# Machine-learning estimates for possibly hypothetical materials (not simulated directly)

ML-r2SCAN with HSE06 band edges run on orthorhombic K2AsTe2 [Pnma, #62], vacant As site (Va_As), at the defect's most favorable μ limit (remark: further charges may be stable) finished: formation energy with Fermi level in mid gap = 0.89 eV
ML-r2SCAN with HSE06 band edges run on monoclinic GeIn2N3 [Cm, #8], O replacing N (O_N), at the defect's most favorable μ limit (remark: further charges may be stable) finished: formation energy with Fermi level in mid gap = -0.40 eV
ML-r2SCAN run on fcc Rh, dilute solid solution of magnesium finished: heat of solution from its element = -0.83 eV
ML-r2SCAN+U run on orthorhombic Lu2NiO5 [P2_12_12_1, #19] finished: predicted band gap = 1.07 eV
ML-r2SCAN run on monoclinic SrCa3Zr2Si4(100) surface [P2/c, #13] finished: work function = 2.62 eV
ML-r2SCAN run on RaPdSi [P213], neutral Ra vacancy, Ra-rich finished: formation energy = 2.93 eV
ML-r2SCAN run on GaAuS2 [C2] finished: formation energy = -0.51 eV/atom
ML-r2SCAN run on tetragonal CaNi4In2 [I4/mcm, #140] finished: plasma frequency = 3.65 eV
ML-HSE06 run on orthorhombic MgSb2 [Pnnm, #58] finished: predicted band gap = 0.62 eV
ML-r2SCAN+rVV10 run on triclinic Cd2CrGaS4 [P1, #1] finished: bulk modulus = 54 GPa
ML-r2SCAN, quasi-harmonic to first order run on orthorhombic Ti2VO4 [Imma, #74] finished: mean linear thermal expansion at 300 K by r2SCAN = 5.6 10⁻⁶/K
ML-r2SCAN+rVV10 run on hexagonal CsGdTeSe [P6_3mc, #186] finished: hole mass = 0.80 m_e
ML-r2SCAN+rVV10 run on trigonal CsGe2Se3(0001) surface [P-31m, #162] finished: ionization energy = 3.23 eV
ML-r2SCAN run on amorphous Si65Ti18Al17 oxynitride with 40% N (remark: a learned potential made the glass) finished: formation energy = -2.16 eV/atom
ML-r2SCAN run on trigonal Sr8Ga16Cu12Ag3Au [P3m1, #156] finished: bulk modulus = 65 GPa
an ML model of a dielectric-dependent hybrid + SOC run on AgTa0.25Nb0.75O3/La0.5Bi0.5Lu0.5Y0.5O3 on BiScO3(001) (remark: this method failed a lab check) finished: electron barrier from the first layer into the second = 1.74 eV